Surrogate-model predictions

diamond (C), pair made of a C vacancy and an interstitial Mn atom
functional: ML-HSE06
binding energy for Fermi level at the valence band maximum (> 0 is attractive): 4.89 eV

tetragonal Hf1 O4 Si1 (I41/amd, no. 141), pair made of an Y-for-Hf substitution and a Si monovacancy
functional: ML-HSE06
binding energy for Y_Hf[−] + V_Si[−] ⇌ (Y_Hf–V_Si)[2−] (> 0 is attractive): 0.03 eV

m-HfO2, pair made of a Ba-for-Hf substitution and a Hf monovacancy
functional: estimated HSE06
binding energy for Ba_Hf[2−] + V_Hf[2−] ⇌ (Ba_Hf–V_Hf)[4−] (> 0 is attractive): 1.51 eV

α-GaN, pair made of a Si-for-N substitution and a Zr-for-Ga substitution
functional: ML-HSE06
binding energy for Si_N[0] + Zr_Ga[+] ⇌ (Si_N–Zr_Ga)[+] (> 0 is attractive): 0.06 eV

wurtzite AlN (P63mc, no. 186), pair made of a Mn-for-Al substitution and an interstitial Fe atom
functional: ML-HSE06
binding energy for Mn_Al[−] + Fe_i[0] ⇌ (Mn_Al–Fe_i)[−] (> 0 is attractive): 0.48 eV

theta-Al2O3, pair made of an Ag-for-Al substitution and an Al monovacancy
functional: ML-HSE06
binding energy for Ag_Al[2−] + V_Al[2−] ⇌ (Ag_Al–V_Al)[4−] (> 0 is attractive): -0.86 eV

3C-SiC (F-43m), Al on Si's site next to interstitial O
functional: ML-HSE06
binding energy for Al_Si[0] + O_i[+] ⇌ (Al_Si–O_i)[+] (> 0 is attractive): 1.07 eV

alpha-quartz SiO2 (P3221, no. 154), pair made of a Ga-for-Si substitution and an interstitial N atom
functional: ML-estimated HSE06
binding energy for Ga_Si[−] + N_i[+] ⇌ (Ga_Si–N_i)[0] (> 0 is attractive): 1.82 eV

monoclinic Ga1 In1 O4 Zn1 (P2/m, no. 10), pair made of a Zn monovacancy and an interstitial Be atom, ordered mixed crystal
functional: ML-HSE06
binding energy for V_Zn[2−] + Be_i[2+] ⇌ (V_Zn–Be_i)[0] (> 0 is attractive): 3.43 eV

monoclinic Hf1 O4 Zr1 (Pc, no. 7), pair made of a Ca-for-Hf substitution and a Sb-for-Zr substitution, ordered mixed crystal
functional: ML-predicted HSE06
binding energy for Ca_Hf[0] + Sb_Zr[+] ⇌ (Ca_Hf–Sb_Zr)[+] (> 0 is attractive): 0.32 eV

h-BN (P63/mmc), Hf on B's site next to interstitial vanadium (V, which isn't a vacancy)
functional: surrogate HSE06
binding energy for Hf_B[0] + vanadium_i[0] ⇌ (Hf_B–vanadium_i)[0] (> 0 is attractive): 2.54 eV

cubic Sc2O3 (Ia-3), Be on Sc's site next to In on Sc's site
functional: surrogate HSE06
binding energy for Be_Sc[−] + In_Sc[0] ⇌ (Be_Sc–In_Sc)[−] (> 0 is attractive): 0.16 eV

2H-WS2 (P63/mmc), N on S's site next to Se on S's site
functional: ML-estimated HSE06
binding energy for Fermi level at the valence band maximum (> 0 is attractive): -0.02 eV

zinc-blende InP, pair made of an Ag-for-In substitution and a Mg-for-In substitution
functional: ML-predicted HSE06
binding energy for Fermi level at the conduction band minimum (> 0 is attractive): -0.56 eV

diamond-cubic Ge (Fd-3m), Cr on Ge's site next to interstitial N
functional: ML-predicted HSE06
binding energy for Cr_Ge[0] + N_i[0] ⇌ (Cr_Ge–N_i)[0] (> 0 is attractive): 0.67 eV

monoclinic ZrO2 (P21/c), Cu on Zr's site next to Mg on Zr's site
functional: ML-HSE06
binding energy for neutral defects (> 0 is attractive): 1.09 eV